Machine-learning estimates, not calculations

| compound | system | functional | remark | 0/-1 level below the conduction band minimum [eV] |
|---|---|---|---|---|
| diamond cubic Si | complex of P at a site normally held by Si and one C atom in an interstitial position at nearest-neighbour separation | surrogate HSE06 | shallow levels aren't counted | 0.25 |